Within ML-r2SCAN+rVV10, Sn2Pt3Rh3Sb4 (space group C2/m) is found to have a shear modulus of 55 GPa.
Rb5AsPd3S4O4 (space group Cmmm) was studied in ML-DFT (r2SCAN), where its shear modulus equals 12.1 GPa.
SnPbP4N8 (space group Pc) was studied in ML-r2SCAN+rVV10, where its shear modulus equals 72 GPa.
Within ML-DFT (r2SCAN), Rh2FeLa (space group P4/mmm) is found to have a shear modulus of 36.5 GPa.
Ni3Fe8Cd2Al4CaO24 (space group C2/m) was studied in ML-r2SCAN+U, where its shear modulus equals 76 GPa.
Within ML-DFT (r2SCAN), NiTiAs2 (space group P4/nmm) is found to have a shear modulus of 61 GPa.
Within ML-DFT (r2SCAN), AlAgPdSc (space group F-43m) is found to have a shear modulus of 31.4 GPa.
Within ML-DFT (r2SCAN), Ir2Ru5SiBe2 (space group P4/mbm) is found to have a shear modulus of 151 GPa.
Within ML-r2SCAN+rVV10, SnY4Te3 (space group Cmmm) is found to have a shear modulus of 36.2 GPa.
RhRu2Pd3Y2C2 (space group P-4m2) was studied in ML-revTPSS, where its shear modulus equals 78 GPa.
Within ML-r2SCAN+rVV10, Bi5In2Zr8 (space group Pmmn) is found to have a shear modulus of 48.6 GPa.
AlTaSi (space group Cmcm) was studied in ML-DFT-PBEsol, where its shear modulus equals 110 GPa.
Sr3Mg7Ga2 (space group R-3m) was studied in ML-DFT (r2SCAN), where its shear modulus equals 20.3 GPa.
Sm3MnLaS7 (space group P63) was studied in ML-DFT (r2SCAN), where its shear modulus equals 33.2 GPa.
AlSb8Te3Au4 (space group Cc) was studied in ML-r2SCAN+rVV10, where its shear modulus equals 20.7 GPa.
Within ML-DFT (r2SCAN), La7SrTe8SeS7 (space group Pmn21) is found to have a shear modulus of 28.8 GPa.
Within ML-DFT (r2SCAN), La5Mg4Rh (space group P4/mmm) is found to have a shear modulus of 18.1 GPa.
Al2CeSeO4 (space group Pna21) was studied in ML-DFT-PBEsol, where its shear modulus equals 46.7 GPa.
Sr2Mg2Al4In3Ga (space group P312) was studied in ML-DFT (r2SCAN), where its shear modulus equals 27.2 GPa.
HfMgN2 (space group R-3m) was studied in ML-DFT-PBEsol, where its shear modulus equals 140 GPa.
Within ML-DFT (r2SCAN), Hf4RhIn (space group P4/mmm) is found to have a shear modulus of 57 GPa.
Within ML-DFT (r2SCAN), MoScBaRbO6 (space group F-43m) is found to have a shear modulus of 95 GPa.
Pd2Zr3LuNa (space group I212121) was studied in ML-r2SCAN+rVV10, where its shear modulus equals 33.2 GPa.
Ru5V4Si (space group P4/mmm) was studied in ML-DFT (r2SCAN), where its shear modulus equals 112 GPa.
HfSc2Tl2Te6 (space group C2/m) was studied in ML-r2SCAN+rVV10, where its shear modulus equals 19.8 GPa.
Within ML-r2SCAN+rVV10, C12H28Cl2CuN4O2 (space group P-1) is found to have a shear modulus of 6.0 GPa.
Within ML-r2SCAN+rVV10, Al2GaSb3 (space group Amm2) is found to have a shear modulus of 31.6 GPa.
ordered Ba0.5Ca0.5O2 (space group P-1) was studied in ML-DFT (r2SCAN), where its shear modulus equals 36.3 GPa.
Within ML-r2SCAN+U, NiIn2TiO6 (space group R3) is found to have a shear modulus of 73 GPa.
Within ML-r2SCAN+rVV10, Fr3Rb6Al2InO9 (space group R3m) is found to have a shear modulus of 14.5 GPa.
Rh2Ca2B (space group C2/c) was studied in ML-DFT (r2SCAN), where its shear modulus equals 34.4 GPa.
PtInZr2Ca3 (space group Cmcm) was studied in ML-r2SCAN+rVV10, where its shear modulus equals 27.7 GPa.